{"formula": "P2₁/c Pb₂O₃(101̄)/R3̄m YOF(0001)", "xc": "ML-r2SCAN+rVV10 with HSE06 band edges", "valence offset (film less substrate) [eV]": 0.74}